Neural-network predictions for possibly hypothetical materials (not calculations).

Compound, Symmetry, Functional, Threshold energy for direct absorption of 1 per micrometer [eV]
Tl5TePbSe3Cl9, #2, ML-r2SCAN+rVV10 shifted to the HSE06 gap, 2.4
CaSn2O3, C2/c, ML-r2SCAN+rVV10 shifted to the HSE06 gap, 2.2
Mg2PuH7, #92, ML-r2SCAN shifted to the HSE06 gap, 2.3
AgBiTeSe, P63mc, ML-r2SCAN shifted to the HSE06 gap + spin-orbit coupling, 0.8
SnC5ONH4SeCl, #2, ML-r2SCAN+rVV10 shifted to the HSE06 gap, 3.1
Zn2(OH)2ICl, P3m1, ML-r2SCAN shifted to the HSE06 gap, 4.2
Rb3Ag2ReO6, C2/m, ML-r2SCAN shifted to the HSE06 gap, 2.7
Si4Te2SeS12, Cccm, ML-r2SCAN shifted to the HSE06 gap + spin-orbit coupling, 2.2
SnPbCd2Rb4, #38, ML-r2SCAN shifted to the HSE06 gap + spin-orbit coupling, 0.7
Sr(AsF3)(AsF6)2, P212121, ML-r2SCAN shifted to the HSE06 gap, 7.6
Ge5H6SeN3O3, P1, ML-r2SCAN+rVV10 shifted to the HSE06 gap, 3.7
SnMg2SiP4, #7, ML-r2SCAN+rVV10 shifted to the HSE06 gap, 2.7
NaCsF3, #12, ML-r2SCAN shifted to the HSE06 gap, 3.1
Y2RbNaS4, #187, ML-r2SCAN+rVV10 shifted to the HSE06 gap, 3.9
V6Rb6Sb4As2O27, #2, ML-r2SCAN shifted to the HSE06 gap, 4.1
SnBCNH3Cl5, #11, ML-r2SCAN+rVV10 shifted to the HSE06 gap, 4.3
UNa5S5, #12, ML-r2SCAN shifted to the HSE06 gap, 3.1
Ag2CaBaP2, #33, ML-r2SCAN shifted to the HSE06 gap, 1.1
CaCs3F7, #127, ML-r2SCAN+U shifted to the HSE06 gap, 2.7
Fe4ErRaO7, #5, ML-r2SCAN+U shifted to the HSE06 gap, 2.0
SnP4O12, #15, ML-r2SCAN shifted to the HSE06 gap, 6.3
C8H9NOS, P-1, ML-r2SCAN+rVV10 shifted to the HSE06 gap, 4.1
CuPbF6, C2/c, ML-r2SCAN shifted to the HSE06 gap, 3.2
La3TlZn2O8, Cmc21, ML-r2SCAN shifted to the HSE06 gap, 3.1
Hf4TeO10, #2, ML-r2SCAN shifted to the HSE06 gap, 4.5
C14H6Rb2O18Pr2, P-1, ML-r2SCAN+rVV10 shifted to the HSE06 gap, 4.6
C10H14F2Sc8O3, #2, ML-r2SCAN+rVV10 shifted to the HSE06 gap, 2.6
PbCr2P4O14, #2, ML-r2SCAN+U shifted to the HSE06 gap, 5.1
ordered Cs2Te0.5Se0.5, #123, ML-r2SCAN+rVV10 shifted to the HSE06 gap, 3.1
Cu3Ga6K2H4ClO13, #14, ML-r2SCAN shifted to the HSE06 gap, 3.7
MnNaICl2, #11, ML-r2SCAN+U+rVV10 shifted to the HSE06 gap, 4.9
YInSe2, R-3m, ML-r2SCAN+rVV10 shifted to the HSE06 gap, 2.4